Machine-learning estimates, not calculations

ML-estimated HSE06 gives the Al_Ga-Na_Ga pair in β-Ga2O3 (C2/m) a binding energy (positive if they attract) (between neutral defects) of 0.1 eV.
ML-HSE06 gives the B-on-C substitution directly beside the N-on-Si substitution in 4H-SiC a reaction energy gain for B_C(0) + N_Si(+1) → B_C–N_Si(+1) of 1.67 eV.
estimated HSE06 gives a nearest-neighbor pair of a N_i interstitial and substitutional silicon on the germanium sublattice in diamond-cubic Ge (Fd-3m) an association energy for Si_Ge(0) + N_i(-1) → Si_Ge–N_i(-1) of 0.54 eV.
estimated HSE gives an interstitial vanadium atom complexed with platinum on a lattice site in Si an E_bind (positive means attraction) for Pt_Si⁰ + vanadiumᵢ²⁺ → (Pt_Si-vanadiumᵢ)²⁺ of 0.85 eV.